# Surrogate-model predictions for possibly hypothetical materials (not first-principles results)

At the ML-r2SCAN level, CdSiAs2P2N2 [P-1] (temperature: 300) shows a r2SCAN-BTE orientationally averaged lattice thermal conductivity at room temperature in the isotopically pure limit of 5 W/(m·K).
At the ML-r2SCAN level, BaRhGaO6 [P312] (at 300 K) shows an isotopically pure lattice thermal conductivity of 4 W/(m·K).
At the ML-r2SCAN+U level, MoTiLiO4 [P4122] (300 K) shows an isotopically pure lattice thermal conductivity of 10 W/(m·K).
At the ML-r2SCAN+rVV10 level, praseodymium oxyselenide [P-3m1] (temperature: 300) shows a r2SCAN-BTE orientationally averaged lattice thermal conductivity at room temperature in the isotopically pure limit of 16 W/(m·K).
According to ML-r2SCAN, BiTa4Y3O4F24 [C2] (300 K) has an isotopically pure lattice thermal conductivity of 1.0 W/(m·K).
According to ML-r2SCAN, LiTaW3N6 [P6322] (temperature: 300) has a r2SCAN-BTE orientationally averaged lattice thermal conductivity at room temperature in the isotopically pure limit of 34 W/(m·K).
According to ML-r2SCAN+rVV10, VSe3 [P-1] has a r2SCAN-BTE orientationally averaged lattice thermal conductivity at room temperature in the isotopically pure limit of 4 W/(m·K).
According to ML-r2SCAN, Y2SeS2 [Immm] has a r2SCAN-BTE orientationally averaged lattice thermal conductivity at room temperature in the isotopically pure limit of 8 W/(m·K).